{"compound": "Pr₄Ti₄SiSe₄O₁₂", "space_group": "P-1", "method": "ML-hybrid DFT (HSE06)", "formation energy [eV per atom]": -2.96}
{"compound": "iridium (Ir)", "space_group": "Fm-3m", "system": "dilute Co impurity", "method": "ML-DFT (r2SCAN)", "heat of solution from its element [eV]": 0.12}